Surrogate-model predictions

[estimated r²SCAN+rVV10] Pm-3m Ti3AlC(111) on Immm V3B4(001): W_sep = 5.14 J/m2
[estimated r²SCAN+rVV10] Fm-3m TiC(100) on P-3m1 Ta2C(10-10): W_sep = 4.79 J/m2
[estimated r²SCAN+rVV10] Fm-3m AcH2(111) on Pm-3m LaAlO3(110) (remark: this method failed a lab check: work of separation): W_sep = 1.19 J/m2
[estimated r²SCAN+rVV10] Au(111)/B-terminated Mo2B(001) (CuAl2 structure) (remark: this method has passed no lab check, and failed one on pairs that react): W_sep = 2.79 J/m2
[estimated r²SCAN+rVV10] Pnma HfSi(210) on Fm-3m Ni(100): W_sep = 4.01 J/m2
[estimated r²SCAN+rVV10] Pm-3n V3Si(100) on P-6m2 TaN(10-10): W_sep = 2.93 J/m2
[estimated r²SCAN+rVV10] P63/mmc Ti2GaN(0001) on Immm Na2PtO2(011) (remark: this method failed a lab check: work of separation): W_sep = 0.89 J/m2
[estimated r²SCAN+rVV10] P21/m HfTe3(001) on Pm-3m YAg(100): W_sep = 2.3 J/m2
[estimated r²SCAN+rVV10] P6/mmm NbB2(11-20) on Pnma BaH2(001) (remark: this method failed a lab check: work of separation): W_sep = 1.33 J/m2
[estimated r²SCAN+rVV10] Fm-3m ScB12(110) on Pm-3m VRh3(110): W_sep = 5.29 J/m2
[estimated r²SCAN+rVV10] P4/mmm TiAl(110) on P-3m1 Ti2O(01-11): W_sep = 3.16 J/m2
[estimated r²SCAN+rVV10] Fm-3m Al(110) on P6/mmm VB2(10-12): W_sep = 3.14 J/m2